Read every value below as a machine-learned estimate of what the stated method would give, not as a calculation or measurement. Some random noise has been added.

For reference, the estimated HSE06 association energy for neutral pair from neutral constituents (positive = bound) for a vacancy of O next to Ni on Cu's site in Cu2O (Pn-3m) is 0.5 eV.
Estimated HSE06 binding energy of the complex (neutral pair from neutral constituents, energy cost of separating the pair) for a complex of a substitutional Cl atom and a substitutional Au atom in germanium (Ge): 1.1 eV.
Estimated HSE06 | the Mn–Sb complex (Mn_i–Sb_Ga) in indium gallium zinc oxide (P2/m, alloy with ordered site occupancy) | pairing energy for neutral pair from neutral constituents (> 0 is attractive) | about 0.66 eV
Evaluating the binding energy (neutral defects, positive = bound) for a Ti_Si-Ti_Si pair in diamond cubic Si (#227) with estimated HSE06 gives about 1.81 eV.
The segregation energy (negative when the best interface site is more stable than a site inside the semiconductor) obtained with estimated r2SCAN for substitutional S located at the Si(111)/V₃Ge boundary (remark: an idealized interface) is about -3.0 eV.
We consider the Ta(110)/MoN(10-10) (δ-MoN structure) stack with B at 0.89 monolayer coverage between the layers (remark: this method has passed no lab check, and failed one on pairs that react), for which the estimated r²SCAN+rVV10 work of separation is 2.71 J/m².
Estimated HSE06 predicts the binding energy (positive if they attract) (between neutral defects) for interstitial O next to interstitial S in CuAu-I ordered InGaAs2 (P-4m2, an ordered alloy) to be about 0.5 eV.
Estimated r²SCAN+rVV10 work of adhesion (energy per area to part the interface into relaxed surfaces, leaving the impurity where the energy is lower) for Al₂O₃(0001) (corundum structure) coated with Ag(111), with H at an areal density of 7.3 nm^-2 at the boundary (remark: this method failed a lab check: a work of adhesion's change between two substrates): 0.7 J/m².
In the estimated HSE06 description of interstitial Al next to interstitial Mo in diamond-cubic Ge (Fd-3m), the complex binding energy (neutral defects, positive if bound) is 1.19 eV.
Going by estimated r2SCAN, the interfacial work of separation for the interface between Na(110) and B-terminated MoB₂(0001) (rhombohedral MoB₂ structure) containing 9.9 atoms of B per square nanometre (remark: not checked against measurements) should be 1.40 J/m².
The estimated HSE06 data give the incremental binding energy (separate cluster and interstitial minus the combined complex, all neutral) for diamond cubic Si (Fd-3m) containing H at an interstitial site attached to the vacancy-centred In3V cluster as 1.93 eV.
The relaxed work of separation that estimated r²SCAN+rVV10 assigns to LiYF₄(101) (scheelite structure) covered first with F impurities at 7.7e14 cm⁻² and then with Ta(110) (remark: this method failed a lab check: a work of adhesion's change between two substrates) is 0.5 J/m².
